ML-r2SCAN predicts that the (010) HgB<sub>2</sub>O<sub>4</sub> surface (Pccn) has an ionization energy of 7.2 eV. ML-r2SCAN+rVV10 predicts that the (010) surface of GaSF (Pnnm) has an ionization energy of 8.1 eV. ML-r2SCAN+rVV10 predicts that the (312) Mn<sub>2</sub>HgGeTe<sub>4</sub> surface (I-42m) has an ionization energy of 5.1 eV. ML-r2SCAN+U predicts that the (101) Tb<sub>4</sub>Hf<sub>3</sub>O<sub>12</sub> surface (P-1) (remark: 4f levels left out) has an ionization energy of 6.3 eV. ML-r2SCAN+D4 gives the (110) Cd<sub>3</sub>BeS<sub>4</sub> surface (I-42m) an ionization energy of 6.4 eV. ML-r2SCAN gives the (0001) ZnGa<sub>4</sub>Se<sub>5</sub> surface (P-3m1) an ionization energy of 5.7 eV. ML-r2SCAN+U gives the (010) CsMoTcO<sub>7</sub> surface (Pma2) an ionization energy of 7.1 eV. ML-r2SCAN predicts that the (103) surface of Ge3SiS8 (P-4m2) has an ionization energy of 6.1 eV. ML-r2SCAN predicts that the (11-20) NaSrN surface (P6<sub>3</sub>mc) has an ionization energy of 2.1 eV. ML-r2SCAN+U predicts that the (110) NiGeO<sub>3</sub> surface (C2/c) has an ionization energy of 7.0 eV. ML-r2SCAN predicts that the (11-20) Li<sub>7</sub>GaCr<sub>6</sub>O<sub>14</sub> surface (R-3) has an ionization energy of 4.1 eV. ML-r2SCAN predicts that the (100) NaCa<sub>4</sub>InS<sub>6</sub> surface (C2/m) has an ionization energy of 5.4 eV. ML-r2SCAN predicts that the (0001) Zn<sub>3</sub>Ga<sub>3</sub>NbGe<sub>2</sub>O<sub>14</sub> surface (P321) has an ionization energy of 7.2 eV. ML-r2SCAN predicts that the (001) surface of LuHf2Pd3Sn2Bi (P-4m2) has an ionization energy of 3.8 eV. ML-r2SCAN+rVV10 gives the (110) TlHg<sub>2</sub>F<sub>7</sub> surface (Cmmm) an ionization energy of 8.5 eV. ML-r2SCAN predicts that the (001) surface of Rb2InAlSe3Te (C2/c) has an ionization energy of 4.9 eV.